# A fitted model's guesses for materials that may not exist (not first-principles results)

Task: estimate the ML-r²SCAN with HSE06's shift result for a-Ag56As17Sb27 (remark: a learned potential made the glass; this method failed a lab check).
Answer: estimated band gap energy by the Tauc method 0.84 eV

Q: What does ML-r2SCAN give for Cs2Ga2O(OH)6 (space group Aea2, no. 41)?
A: The formation energy is -1.54 eV atom⁻¹.

Q: What does ML-r2SCAN give for the Au/AlAs(110) interface?
A: The energy per unit interface area is 0.55 J/m2.

Q: What does ML-r²SCAN+rVV10 with HSE06 band edges give for an Al(111)/MgGeAs2(110) Schottky contact (remark: this method failed a lab check)?
A: The electron injection barrier is 0.66 eV.

Q: What does ML-r²SCAN+rVV10 give for a film of Rh(001) on Ta-ended tungsten carbide-type TaN(10−12) (remark: this method failed a lab check)?
A: The work of separation (WoS) is 5.46 J/m2.

Task: estimate the ML-r²SCAN+rVV10 with HSE06 band edges result for a Pt(100)/HgSe(100) (Fm-3m) Schottky contact (remark: this method failed a lab check).
Answer: electron injection barrier -0.31 eV

Q: What does ML-r²SCAN+rVV10 with HSE06 band edges give for O on Te's site in MgGeTe2 (space group R-3m) (in the growth that favours it most) (remark: further charges may be stable)?
A: The defect formation energy at mid-gap is 1.81 eV.

Q: What does ML-G0W0 with spin-orbit coupling give for K2InAlTe4 (space group I-4, no. 82)?
A: The estimated band gap Eg is 2.76 eV.

Q: What does ML-r2SCAN give for Ta2VB4 (space group Immm)?
A: The Drude plasma energy ħΩ_p is 5.03 eV.

Task: estimate the ML-r2SCAN result for CaMg2F6 (space group C2, no. 5).
Answer: electronic part of the relative permittivity (εel) 1.93

Q: What does ML-HSE06 give for the (0001) surface of LiHoTe2 (space group R-3m, no. 166) (from the bulk band edges) (remark: 4f levels left out)?
A: The ionization potential is 4.27 eV.

Task: estimate the ML-r²SCAN+rVV10 result for triclinic HfZrO4(001) [baddeleyite (001)] on MoSe2(0001) (remark: this method failed a lab check).
Answer: work of interfacial separation 0.41 J/m2

Q: What does ML-r2SCAN give for the indium–silicon anti-site defect pair in In2SiSe (space group Cmcm, no. 63) (charge: 0)?
A: The ΔE for site exchange of a nearby atom pair is 1.14 eV.

Task: estimate the ML-HSE06 result for HoNiBi (space group F-43m).
Answer: electronic part of the relative permittivity (εel) 17.9

Task: estimate the ML-r2SCAN result for the (10-1) surface of Ag16BiIn15Se16Te16 (space group C2, no. 5).
Answer: surface energy γ 0.31 J/m2

Task: estimate the ML-r²SCAN+rVV10 with HSE06 band edges result for an YSb(100)/XeF2(101) Schottky contact (remark: this method failed a lab check).
Answer: electron injection barrier 0.71 eV

Q: What does ML-HSE06 give for a carbon-for-nitrogen substitution in BaCa2N2 (space group P-3m1, no. 164) (remark: further charges may be stable)?
A: The (+/0) charge transition level above the VBM is 0.79 eV.

Task: estimate the ML-r2SCAN result for LaCu5Sn (space group P63/mmc, no. 194).
Answer: bulk modulus 105 GPa

Q: What does ML-r2SCAN give for TiBSbSO8 (space group P-1, no. 2)?
A: The CBM effective mass is 9.0 m0.

Task: estimate the ML-r2SCAN result for Yb on GaN(10-10).
Answer: energy per unit interface area -0.45 J/m2

Q: What does ML-r²SCAN on a learned potential's paths give for migration of the tin vacancy in SnGe2 (space group P63/mmc, no. 194) (path: the easiest)?
A: The migration energy is 0.67 eV.

Q: What does ML-r²SCAN+rVV10 give for Sr4TeSO2 (space group C2)?
A: The hole effective mass is 0.99 m0.

Q: What does ML-r²SCAN+rVV10 give for PH4CsGe2Cl6 (space group Pc)?
A: The estimated band gap Eg is 3.06 eV.

Q: What does ML-r²SCAN+rVV10 give for the (001) surface of AgCd2LuSe4 (space group I-42m, no. 121)?
A: The surface energy γ is 0.54 J/m2.

Task: estimate the ML-r²SCAN with HSE06 band edges result for the HfGe/α-Ga2O3(0001) interface (remark: this method failed a lab check).
Answer: electron injection barrier 0.17 eV

Task: estimate the ML-HSE06 result for a-(SiO2)0.674(TiO2)0.257(Ta2O5)0.07 (remark: a learned potential made the glass).
Answer: estimated gap with tail states 4.81 eV

Task: estimate the ML model of a dielectric-dependent hybrid+SOC result for the KSbO3/BaSnO3 heterojunction, (001) orientation, at the in-plane lattice constant of LaScO3 (remark: this method failed a lab check).
Answer: ΔEc (BaSnO3 relative to KSbO3) 1.92 eV

Q: What does ML-HSE06 give for CsNdTe2 (space group R-3m, no. 166) (remark: 4f levels left out)?
A: The estimated band gap Eg is 1.87 eV.

Q: What does ML-r2SCAN give for Ba2Ag (space group Pnma, no. 62)?
A: The shear modulus is 6.3 GPa.

Task: estimate the ML-r²SCAN+rVV10 result for bilayer AuPSe3 (remark: this method failed a lab check).
Answer: interlayer separation energy 0.268 J/m2

Q: What does ML-r²SCAN+rVV10 with HSE06 band edges give for C2/m NbAs2(20-1) on R-3m Ba3V2O8(0001) (remark: this method failed a lab check)?
A: The electron injection barrier is 3.77 eV.

Task: estimate the ML-HSE06+SOC result for the Al0.4375In0.5625P/In0.0625Ga0.9375As0.5P0.5 heterojunction, (110) orientation, at the in-plane lattice constant of GaAs (remark: this method failed a lab check).
Answer: ΔEv (In0.5625Al0.4375P relative to In0.0625Ga0.9375As0.5P0.5) -0.49 eV